Mo (space group Im-3m), dilute V impurity
functional: ML-DFT-r2SCAN
dissolution energy from the elemental solute: -0.51 eV